Surrogate-model predictions

Na2Te(111) on a SiO2(101) [I-42d] substrate / ML-estimated r2SCAN+rVV10 / work of separation: 1.43 J/m²
TiGe2(111) on a NbBO4(110) substrate / ML-estimated r2SCAN+rVV10 (remark: this method failed a lab check: work of separation) / work of separation: 0.81 J/m²